{"formula": "Sc₄SbTe₃", "sg": "I4/mmm", "case": "interchange of one Sc atom and one Te atom, charge: 0", "xc": "ML-DFT-r2SCAN", "formation energy of a close antisite pair [eV]": 4.78}
{"formula": "MgTe–InₓAl₁₋ₓP (x = 0.875) heterointerface grown on GaAs(001)", "xc": "ML-HSE06 + spin-orbit coupling", "remark": "this method failed a lab check", "CBM of the second layer relative to the first layer [eV]": -0.40}